compound  space group  functional  remark  result
InSmAl₂Sb₄  I4̄2m  ML-DD-RSH-CAM with spin-orbit coupling  4f levels left out  predicted bandgap 0.62 eV
largely disordered BeW–a-HfO₂ interface  -  ML-r2SCAN  a learned potential made the glass; this method failed a lab check  effective gate work function φm,eff 3.88 eV